Output of a DFT surrogate (not first-principles results).

Calculations on an interstitial S atom in Zn2TaN3 [Cmc21, No. 36] with ML-r2SCAN, against HSE06's band edges yield a deepest defect transition level, from the nearer of the VBM and CBM of 1.20 eV.
With ML-r2SCAN+rVV10, we obtain for TeAl2Sn [P4/mmm, No. 123] a crystallographic density D_x of 4.86 g cm⁻³.
With ML-DFT-r2SCAN, we obtain for Si3Mo7W3 [R-3m, No. 166] a shear wave velocity of 3.51 km s⁻¹.
Calculations on Mg3Al3In2Pd4 [Cm, No. 8] with ML-DFT-r2SCAN yield a solar absorptance of an opaque sample of 32.1 %.